Machine-learning estimates, not calculations

## beta-Ga2O3, F_O substitution next to phosphorus on the oxygen site
estimated HSE06 results
reaction energy gain for F_O(+1) + P_O(+3) → F_O–P_O(+4): -0.7 eV

## sapphire (Al2O3), zirconium at an aluminum site next to a copper interstitial
ML-predicted HSE06 results
binding energy (positive if they attract) (Zr_Al(+1) + Cu_i(+2) → Zr_Al–Cu_i(+3)): -0.69 eV

## monoclinic HfO2 [P21/c], N on O's site next to N on O's site
ML-predicted HSE06 results
remark: shallow levels aren't counted
+1/-2 charge-state transition energy above the VBM: 2.59 eV

## zinc-blende ZnSe, Hf interstitial with charge +1
ML-r2SCAN results
long-range migration barrier: 1.33 eV

## low quartz (SiO2), complex of Sc on the Si sublattice and C substituting for O at nearest-neighbour separation
ML-predicted HSE06 results
binding energy of the neutral pair: 2.56 eV

## SiC, mobile interstitial As [-1], 4H
surrogate HSE06 results
migration enthalpy: 1.85 eV

## wurtzite ZnO, Se on O's site next to Ti on Zn's site
surrogate HSE06 results
remark: shallow levels aren't counted
ε(+2/+1) above the valence band maximum: 2.19 eV

## tetragonal ZrO2, interstitial Cd atoms, q = +2
ML-estimated r2SCAN results
hopping barrier for long-range diffusion: 1.79 eV